{"compound": "ScGdGe₂O₇", "space_group": "No. 5", "system": "absolute temperature 300 K", "method": "ML-r²SCAN", "phonon thermal conductivity for a grain size of 100 nm [W/(m·K)]": 2.50}